{"compound": "Zr₄ScN₂Sb", "space_group": "P6̄m2", "method": "ML-r2SCAN", "resistivity times mean free path [×10⁻¹⁶ Ω m²]": 16.2}
{"compound": "LiNb₁₃O₃₃", "space_group": "C2/m", "method": "ML-r²SCAN shifted to the HSE06 gap", "direct absorption at 589 nm [per μm]": 0.0}
{"compound": "CaTl2Sn2MoO9", "space_group": "Pnnm", "method": "ML-r²SCAN + spin-orbit coupling", "conduction spin splitting [meV]": 0.0}
{"compound": "Zr5Zn3Pt", "space_group": "P63/mcm", "method": "ML-r2SCAN", "permittivity at 633 nm (ε2)": 21.1}
{"compound": "bcc Li(110) grown on fcc Au(111)", "method": "ML-r²SCAN+rVV10", "contact potential [eV]": -1.96}
{"compound": "Ca₃Sn₂O₇", "space_group": "I4/mmm", "method": "ML-HSE06", "electronic polarisability [Å³ per formula unit]": 16.7}
{"compound": "HfAu₄Zn₂", "space_group": "P321", "method": "ML-r2SCAN", "interband ε2 (1.25 eV)": 37.7}
{"compound": "In₀.₃₁₂₅Ga₀.₆₈₇₅As₀.₃₁₂₅Sb₀.₆₈₇₅/Al₀.₅₆₂₅Ga₀.₄₃₇₅As₀.₀₆₂₅Sb₀.₉₃₇₅, strained to In₀.₁₈₇₅Al₀.₈₁₂₅As₀.₈₁₂₅Sb₀.₁₈₇₅ (001)", "method": "ML-HSE06 + spin-orbit coupling", "predicted first layer's gap [eV]": 0.392}
{"compound": "AgAlTeS", "space_group": "Pna21", "method": "ML-r²SCAN+rVV10", "cohesive energy [eV/atom]": 3.73}
{"compound": "YTiNi₆", "space_group": "P4/mmm", "method": "ML-r2SCAN", "net moment [μB per atom]": 0.067}
{"compound": "MnGeTe₄", "space_group": "P3̄m1", "method": "ML-r²SCAN+rVV10", "Debye temperature [K]": 160}
{"compound": "Pt₂ZnTl", "space_group": "F4̄3m", "method": "ML-r2SCAN", "interband ε2 (2 eV)": 11.3}